Neural-network predictions for known or invented materials:

ML-HSE06 hybrid DFT run on tetragonal C₂₁H₁₄ClNO (P4̄2c) finished: estimated band gap = 3.53 eV